These calculated values have been blurred a little, so none is exact.

The table lists the approximate HSE binding energy (positive if they attract) (Fermi level at the host's own trapped hole's level) for an yttrium-for-hafnium substitution paired with a lanthanum-for-zirconium substitution in ordered Hf₀.₅Zr₀.₅O₂ (Pc, ordered arrangement of the alloy atoms) (remark: the host may rearrange around La_Zr–Y_Hf(+2); the host may rearrange around La_Zr(+2); the host may rearrange around Y_Hf(+1)) as about 0.73 eV.
As for a strontium-for-hafnium substitution paired with a sulfur-for-oxygen substitution in monoclinic HfO₂ (remark: S_O–Sr_Hf(+4) may not be converged), the transition level below conduction band (+4/+2) with approximate HSE comes out at about 4.04 eV.
Next is F-43m CdS(111)A on I222 Ag2BaSnS4(100), where approximate r2SCAN+rVV10 with HSE06 band edges puts the valence offset (film less substrate) at -1.33 eV.
With approximate r2SCAN+rVV10 with HSE06 band edges, the electron barrier for a HoTl(110) contact on Ca₃PN(110) (remark: this method failed a lab check: a barrier's change between two metals on one substrate; 4f levels left out) is 0.96 eV.
Approximate r²SCAN | boron interstitial migration in TiN | migration barrier (in all three dimensions) | 1.4 eV
For a titanium-for-indium substitution paired with a nitrogen-for-oxygen substitution in cubic In₂O₃ (remark: N_O–Ti_In(+5) may not be converged), approximate PBE0 gives the binding energy (positive if they attract) (N_O(+4) + Ti_In(+1) → N_O–Ti_In(+5)) as about -0.91 eV.
